ML-r²SCAN+rVV10 predicts that monoclinic Rb2CdF3Cl (P2_1) has an electron effective mass m* of 0.5 m₀.
ML-r²SCAN+rVV10 predicts that La17.2Bi7.5Ti6.7Te6O62.5 glass (remark: a learned potential made the glass) has an energy of formation from the elements of -2.8 eV/atom.
ML-DFT (r2SCAN) gives one boron and one tin atom with their lattice sites swapped in tetragonal ZrBSn2 (P4/nmm) (charge: 0) a formation energy of a close antisite pair of 2.6 eV.
ML-r²SCAN+rVV10 gives Sn4SbAs3 (I-42m) a predicted band gap of 0.0 eV.
ML-DFT (r2SCAN) gives monoclinic barium monofluorophosphate (P2_1/c) an electronic contribution to the dielectric constant of 2.6.
ML-DFT (r2SCAN) gives the (001) orthorhombic La3BO3N2 surface (Pnma) (from the bulk band edges) an ionization potential of 3.3 eV.
ML-r²SCAN+rVV10 predicts that two-layer GeS (remark: this method failed a lab check) has a work of adhesion (Wad) of 0.46 J/m2.
ML-DFT (r2SCAN) gives the (010) orthorhombic Mn2Ni4Ge3Se6S3 surface (Pmn2_1) a ΔE_N* (r2SCAN) of 1.8 eV.
ML-r²SCAN+rVV10 gives a film of Sb(0001) on La2SiO5(−101) (remark: this method failed a lab check) a separation work of 0.3 J/m2.
ML-r²SCAN+rVV10 predicts that rhombohedral CsOsCl6 (R-3m) has a formation energy of -1.2 eV/atom.
ML-r²SCAN+rVV10 gives Pd2In2Te5 (C2/m) a formation energy of -0.3 eV/atom.
ML-DD-RSH-CAM with spin-orbit coupling predicts that triclinic AcLaCuAgSe4 (P-1) has a predicted band gap of 2.2 eV.